Estimates for ideal, clean interfaces

With estimated r²SCAN+rVV10, we obtain for Ta2AlC (0001) (P63/mmc)/BeO (0001)A (P63mc) (remark: this method failed a lab check: work of separation) a W_sep of 3.12 J/m2.

Calculations on NiB (010) (Cmcm)/YMg (100) (Pm-3m) with estimated r²SCAN+rVV10 yield a W_sep of 2.95 J/m2.

Calculations on LaCd (110) (Pm-3m)/TaRu (101) (P4/mmm) with estimated r²SCAN+rVV10 yield a W_sep of 2.92 J/m2.

With estimated r²SCAN+rVV10, we obtain for Zr3Te (110) (I-4)/FeAs2 (010) (Pnnm) (remark: this method failed a lab check: work of separation) a W_sep of 3.23 J/m2.

Calculations on LaRu2 (111) (Fd-3m)/WTe2 (001) (Pmn21) with estimated r²SCAN+rVV10 yield a W_sep of 1.4 J/m2.

With estimated r²SCAN+rVV10, we obtain for Mg2Sn (111) (Fm-3m)/RbLuSe2 (0001) (R-3m) a W_sep of 0.22 J/m2.

Calculations on PaIr3 (110) (Pm-3m)/SrHfO3 (010) (Pnma) with estimated r²SCAN+rVV10 (remark: this method failed a lab check: work of separation) yield a W_sep of 2.31 J/m2.

Calculations on TaTe4 (110) (P4/mcc)/V3S (100) (I-42m) with estimated r²SCAN+rVV10 yield a W_sep of 2.12 J/m2.

With estimated r²SCAN+rVV10, we obtain for Ir (110) (Fm-3m)/WSi2 (110) (I4/mmm) a W_sep of 5.28 J/m2.

Calculations on ZrGe2 (010) (Cmcm)/Cu2GeSe3 (010) (Cc) with estimated r²SCAN+rVV10 (remark: this method failed a lab check: work of separation) yield a W_sep of 1.83 J/m2.

Calculations on V2AlC (0001) (P63/mmc)/Ti3O (10-11) (P-31c) with estimated r²SCAN+rVV10 yield a W_sep of 4.1 J/m2.

With estimated r²SCAN+rVV10, we obtain for P6/mmm BaAg5(0001) on I4/mmm ZrH2(101) a W_sep of 1.8 J/m2.